## CuGaSrF7 [Imma]
ML-r²SCAN+D4 results
shear modulus G: 28 GPa